Surrogate-model predictions

monoclinic Ga$_6$Se$_7$ (P2$_1$/m), neutral gallium monovacancy ($\mathrm{V_{Ga}}$), gallium-rich environment
functional: ML-r2SCAN+rVV10
defect formation energy: 0.05 eV

tetragonal Bi$_2$O$_2$Se(112)/cubic LaAlO$_3$(110) junction
functional: ML-r2SCAN+rVV10 with HSE06 band edges
valence band lineup (Bi$_2$O$_2$Se measured from LaAlO$_3$): 1.64 eV

Fe2(OK)3I (P21/c)
functional: ML-r2SCAN+U
electron band mass: 0.59 mₑ

monoclinic CoCrKSe$_3$ (001) (P2$_1$/m)
functional: ML-r²SCAN
E$_{vac}$ − E$_{VBM}$: 3.46 eV